According to ML-r2SCAN meta-GGA, Sr₄Ce₂BiNbO₁₂ (0001) in R3̄ has an ionization energy of 3.75 eV.
According to ML-r2SCAN+rVV10, the (310) surface of Li3MgNiZn3P4 in P-43m has an ionization energy of 3.95 eV.
According to ML-r2SCAN meta-GGA, SrCaMgTeO₆ (111̄) in Pc has an ionization energy of 5.03 eV.
At the ML-r2SCAN meta-GGA level, TlSe (211) in I4/mmm shows an ionization energy of 4.93 eV.
According to ML-r2SCAN meta-GGA, Ba₂YAlO₅ (101) in P2₁/m has an ionization energy of 4.04 eV.
At the ML-r2SCAN+rVV10 level, LiYTlGaCl₆ (100) in I4₁/a shows an ionization energy of 6.72 eV.
At the ML-r2SCAN+rVV10 level, AgZnGaTe₃ (101) in I4̄2d shows an ionization energy of 5.32 eV.
At the ML-r2SCAN+rVV10 level, SnSeS (100) in Pca2₁ shows an ionization energy of 6.33 eV.
At the ML-r2SCAN+rVV10 level, ZnHfN₂ (0001) in R3̄m shows an ionization energy of 4.64 eV.
At the ML-r2SCAN meta-GGA level, Sc₂H₂IrPb₃O₁₀ (101) in Cc shows an ionization energy of 4.64 eV.
According to ML-r2SCAN meta-GGA, Gd₅Al₃B₂O₁₅ (102) in Imma has an ionization energy of 5.83 eV.
According to ML-r2SCAN+rVV10, Be₃SeS₂ (011̄2) in P3̄m1 has an ionization energy of 6.01 eV.
According to ML-r2SCAN meta-GGA, YMgBePN₄ (101) in I4̄ has an ionization energy of 3.72 eV.
According to ML-r2SCAN meta-GGA, Li₅Ca₄FeTi₂O₁₂ (101) in C2 has an ionization energy of 4.32 eV.
According to ML-r2SCAN meta-GGA, KAuPaTe₃ (111) in Cmcm has an ionization energy of 4.01 eV.
At the ML-r2SCAN meta-GGA level, the (001) surface of LaAgGa2O7 in I-4m2 shows an ionization energy of 6.67 eV.